Task: estimate the ML-HSE06 result for Fe on Mg's site in Li4Ca2MgSi2N6 [C2/m] (remark: further charges may be stable).
Answer: (0/-) CTL above the VBM 3.97 eV

Task: estimate the ML-r2SCAN with HSE06 band edges result for a Nb_Sn center in O₅Sn₂Zn [Cmcm, #63] (remark: further charges may be stable).
Answer: (0/-) CTL above the VBM 3.19 eV

Task: estimate the ML-HSE06 result for N on S's site in CuAlSeS [I212121] (remark: further charges may be stable).
Answer: (0/-) CTL above the VBM 0.54 eV

Task: estimate the ML-HSE06 result for an I_Te center in Li₈N₂Te [I4₁md, #109] (remark: further charges may be stable).
Answer: (0/-) CTL above the VBM 3.03 eV

Task: estimate the ML-r2SCAN+rVV10 with HSE06 band edges result for an As_Se center in Ge₃Se₂Te [P3m1, #156] (remark: further charges may be stable).
Answer: (0/-) CTL above the VBM 0.00 eV

Q: What does ML-r2SCAN with HSE06 band edges give for a F_Te center in beryllium telluride [P6₃mc, #186] (remark: further charges may be stable)?
A: The (0/-) CTL above the VBM is 1.86 eV.

Q: What does ML-HSE06 give for a Vac_Zr center in GeO₈Zr₃ [I4̄2m, #121] (remark: further charges may be stable)?
A: The (0/-) CTL above the VBM is 1.73 eV.

Task: estimate the ML-r2SCAN with HSE06 band edges result for a N_O center in dicesium oxalate [P2₁/c, #14] (remark: further charges may be stable).
Answer: (0/-) CTL above the VBM 3.10 eV

Task: estimate the ML-r2SCAN with HSE06 band edges result for a Hᵢ center in C₂FO₁₇Pr₅Se₃ [P1̄, #2] (remark: further charges may be stable; 4f levels left out).
Answer: (0/-) CTL above the VBM 3.23 eV

Task: estimate the ML-HSE06 result for an O_Se center in zinc monoselenide [F4̄3m, #216] (remark: further charges may be stable).
Answer: (0/-) CTL above the VBM 2.48 eV

Task: estimate the ML-HSE06 result for Sr on Zr's site in Sr4Hf3ZrO12 [P-1] (remark: further charges may be stable).
Answer: (0/-) CTL above the VBM 0.85 eV

Task: estimate the ML-HSE06 result for Hf on S's site in CsDyS4 [P4/nbm] (remark: further charges may be stable; 4f levels left out).
Answer: (0/-) CTL above the VBM 1.53 eV

Q: What does ML-r2SCAN+rVV10 with HSE06 band edges give for a Sn_Bi center in bismuth tetrathiophosphate [Ibca, #73] (remark: further charges may be stable)?
A: The (0/-) CTL above the VBM is 1.18 eV.

Task: estimate the ML-r2SCAN+rVV10 with HSE06 band edges result for Br on Sn's site in CsSnTe2 [C2/m] (remark: further charges may be stable).
Answer: (0/-) CTL above the VBM 0.59 eV

Task: estimate the ML-r2SCAN with HSE06 band edges result for a S_F center in Al₃Cs₂F₁₂Li [R3̄m, #166] (remark: further charges may be stable).
Answer: (0/-) CTL above the VBM 5.20 eV

Q: What does ML-r2SCAN with HSE06 band edges give for a N_S center in BeCd₃S₄ [P4̄3m, #215] (remark: further charges may be stable)?
A: The (0/-) CTL above the VBM is 0.70 eV.

Q: What does ML-HSE06 give for interstitial Sb in Al2BiSb [I-42d] (remark: further charges may be stable)?
A: The (0/-) CTL above the VBM is 0.66 eV.

Task: estimate the ML-DD-RSH-CAM result for an Ir_Ge center in GeInIrO₆ [P3̄1c, #163] (remark: further charges may be stable).
Answer: (0/-) CTL above the VBM 1.87 eV

Q: What does ML-r2SCAN with HSE06 band edges give for an O_N center in Ca₃N₃Nb [Cmcm, #63] (remark: further charges may be stable)?
A: The (0/-) CTL above the VBM is 1.37 eV.

Task: estimate the ML-r2SCAN+rVV10 with HSE06 band edges result for a C_As center in Al₃As₄In [P2₁/c, #14] (remark: further charges may be stable).
Answer: (0/-) CTL above the VBM 0.07 eV

Q: What does ML-HSE06 give for a N_O center in YDS [C2/m, #12] (remark: further charges may be stable)?
A: The (0/-) CTL above the VBM is 2.80 eV.

Q: What does ML-DD-RSH-CAM give for a substitutional vanadium impurity at the In site in indium(III) borate [R3̄c, #167] (remark: further charges may be stable)?
A: The (0/-) CTL above the VBM is 4.95 eV.

Task: estimate the ML-r2SCAN with HSE06 band edges result for a N_O center in ClHO₄₇Ru₁₁ [P1, #1] (remark: further charges may be stable).
Answer: (0/-) CTL above the VBM 2.17 eV

Task: estimate the ML-r2SCAN with HSE06 band edges result for an Au_Sn center in tin(IV) oxide [P4₂/mnm, #136] (remark: further charges may be stable).
Answer: (0/-) CTL above the VBM 2.19 eV

Q: What does ML-HSE06 give for a Li_Zn center in SSe₄Zn₅ [R3m, #160] (remark: further charges may be stable)?
A: The (0/-) CTL above the VBM is 0.08 eV.

Q: What does ML-HSE06 give for C on P's site in B2AsP [P3m1] (remark: further charges may be stable)?
A: The (0/-) CTL above the VBM is 0.05 eV.

Task: estimate the ML-HSE06 result for a F_O center in lunar caustic [R3c, #161] (remark: further charges may be stable).
Answer: (0/-) CTL above the VBM 1.38 eV

Q: What does ML-DD-RSH-CAM give for a Zn_S center in Mg₃S₄Zn [R3m, #160] (remark: further charges may be stable)?
A: The (0/-) CTL above the VBM is 4.43 eV.

Task: estimate the ML-HSE06 result for a Ru_Mg center in MgN₂Sr₂ [Ibam, #72] (remark: further charges may be stable).
Answer: (0/-) CTL above the VBM 1.97 eV

Q: What does ML-r2SCAN with HSE06 band edges give for a Vac_S center in Ga₅N₃S₃ [C2/m, #12] (remark: further charges may be stable)?
A: The (0/-) CTL above the VBM is 2.01 eV.

Q: What does ML-DD-RSH-CAM give for a Li_Ca center in Ca₃OSn [Pm3̄m, #221] (remark: further charges may be stable)?
A: The (0/-) CTL above the VBM is 0.00 eV.

Task: estimate the ML-r2SCAN with HSE06 band edges result for a Cr_Al center in Al₁₀B₁₂Ba₈O₄₁ [P1̄, #2] (remark: further charges may be stable).
Answer: (0/-) CTL above the VBM 4.93 eV